A fitted model's guesses for materials that may not exist (not calculations).

monoclinic YMnSiO5 in C2/c, Si_Y + Y_Si antisite pair, charge: 0 by ML-r2SCAN+U → ΔE for site exchange of a nearby atom pair 4.60 eV
SrAlGe in P-6m2, Al and Ge on each other's sites, charge: 0 by ML-r2SCAN meta-GGA → ΔE for site exchange of a nearby atom pair 0.59 eV
cubic ordered Ta0.25Nb0.75W3 in Fm-3m, Ta_W + W_Ta antisite pair, charge: 0 by ML-r2SCAN meta-GGA → ΔE for site exchange of a nearby atom pair -0.17 eV
Hf2AgC in Cmcm, C and Ag on each other's sites, charge: 0 by ML-r2SCAN meta-GGA → ΔE for site exchange of a nearby atom pair 3.39 eV
cubic Al3ZrN4 in Pm-3m, Al_Zr + Zr_Al antisite pair, charge: 0 by ML-r2SCAN meta-GGA → ΔE for site exchange of a nearby atom pair -1.20 eV
rhombohedral MgAl3 in R-3m, Al_Mg + Mg_Al antisite pair, charge: 0 by ML-r2SCAN meta-GGA → ΔE for site exchange of a nearby atom pair 0.55 eV
NiCu in P4/mmm, Cu and Ni on each other's sites, charge: 0 by ML-r2SCAN meta-GGA → ΔE for site exchange of a nearby atom pair -0.13 eV
rhombohedral SrAl4Sb4S in R3m, Al_Sr + Sr_Al antisite pair, charge: 0 by ML-r2SCAN+rVV10 → ΔE for site exchange of a nearby atom pair 3.11 eV
CaMgBeF6 in P-31c, Mg and Be on each other's sites, charge: 0 by ML-r2SCAN meta-GGA → ΔE for site exchange of a nearby atom pair 0.52 eV
hexagonal KNi3Ge2 in P63/mmc, K_Ge + Ge_K antisite pair, charge: 0 by ML-r2SCAN meta-GGA → ΔE for site exchange of a nearby atom pair 3.42 eV
orthorhombic CrAlC in Cmcm, Al_Cr + Cr_Al antisite pair, charge: 0 by ML-r2SCAN+rVV10 → ΔE for site exchange of a nearby atom pair 1.92 eV
rhombohedral ordered Hf8Si0.5Ge1.5C in R3m, Ge_Si + Si_Ge antisite pair, charge: 0 by ML-r2SCAN meta-GGA → ΔE for site exchange of a nearby atom pair -0.11 eV
hexagonal tin carbide in P63mc, C_Sn + Sn_C antisite pair, charge: 0 by ML-r2SCAN meta-GGA → ΔE for site exchange of a nearby atom pair 5.45 eV
tetragonal ThRh2Ge2 in I4/mmm, Ge_Rh + Rh_Ge antisite pair, charge: 0 by ML-r2SCAN meta-GGA → ΔE for site exchange of a nearby atom pair 2.22 eV
cubic ordered In0.25Al0.75P in P-43m, Al_In + In_Al antisite pair, charge: 0 by ML-r2SCAN meta-GGA → ΔE for site exchange of a nearby atom pair -0.10 eV
tetragonal Sc2Zn3Sn2 in I4122, Zn_Sc + Sc_Zn antisite pair, charge: 0 by ML-r2SCAN meta-GGA → ΔE for site exchange of a nearby atom pair 1.62 eV
tetragonal ruthenium aluminide in P4/mmm, Al_Ru + Ru_Al antisite pair, charge: 0 by ML-r2SCAN meta-GGA → ΔE for site exchange of a nearby atom pair 2.10 eV
triclinic AuPS4 in P-1, P_S + S_P antisite pair, charge: 0 by ML-r2SCAN+rVV10 → ΔE for site exchange of a nearby atom pair 3.59 eV
NbSi2 in P6222, Si and Nb on each other's sites, charge: 0 by ML-r2SCAN meta-GGA → ΔE for site exchange of a nearby atom pair 4.93 eV
triclinic Si24TeSe47 in P1, Se_Te + Te_Se antisite pair, charge: 0 by ML-r2SCAN+rVV10 → ΔE for site exchange of a nearby atom pair -0.13 eV
YIrIn in Pnma, In and Y on each other's sites, charge: 0 by ML-r2SCAN meta-GGA → ΔE for site exchange of a nearby atom pair 1.56 eV
cubic NiGa in Pm-3m, Ga_Ni + Ni_Ga antisite pair, charge: 0 by ML-r2SCAN meta-GGA → ΔE for site exchange of a nearby atom pair 1.59 eV
monoclinic Rh2MnSn in Cm, Rh_Mn + Mn_Rh antisite pair, charge: 0 by ML-r2SCAN meta-GGA → ΔE for site exchange of a nearby atom pair 0.56 eV
hexagonal tungsten sulfoselenide in P-6m2, S_Se + Se_S antisite pair, charge: 0 by ML-r2SCAN+rVV10 → ΔE for site exchange of a nearby atom pair -0.17 eV
tetragonal Ni3As in I-4, Ni_As + As_Ni antisite pair, charge: 0 by ML-r2SCAN meta-GGA → ΔE for site exchange of a nearby atom pair 2.00 eV
triclinic Hf3ZrPd8Pt3 in P-1, Pt_Pd + Pd_Pt antisite pair, charge: 0 by ML-r2SCAN meta-GGA → ΔE for site exchange of a nearby atom pair 0.03 eV
tetragonal Nb5Pt4Pd4 in I4/m, Pt_Pd + Pd_Pt antisite pair, charge: 0 by ML-r2SCAN meta-GGA → ΔE for site exchange of a nearby atom pair 0.08 eV
orthorhombic VMoN2 in Pnma, Mo–V antisite pair, charge: 0 by ML-r2SCAN meta-GGA → ΔE for site exchange of a nearby atom pair 0.25 eV
triclinic BaPd(IO3)4 in P1, Ba_I + I_Ba antisite pair, charge: 0 by ML-r2SCAN meta-GGA → ΔE for site exchange of a nearby atom pair 2.51 eV
tetragonal Ni3CdZn4 in I-42m, Zn_Ni + Ni_Zn antisite pair, charge: 0 by ML-r2SCAN meta-GGA → ΔE for site exchange of a nearby atom pair 0.21 eV
hexagonal MgRuGe in P-62m, Ru_Mg + Mg_Ru antisite pair, charge: 0 by ML-r2SCAN meta-GGA → ΔE for site exchange of a nearby atom pair 1.90 eV
tetragonal GaBN2 in P-4m2, B_Ga + Ga_B antisite pair, charge: 0 by ML-r2SCAN meta-GGA → ΔE for site exchange of a nearby atom pair 0.45 eV